Crystal & Symmetry & Method & VBM depth below vacuum [eV] \\
\hline
(0001)-oriented Cr2CuO2F surface & #166 & ML-r2SCAN meta-GGA & 4.9 \\
(0 0 1)-oriented AgPS2 surface & #15 & ML-r2SCAN meta-GGA & 5.7 \\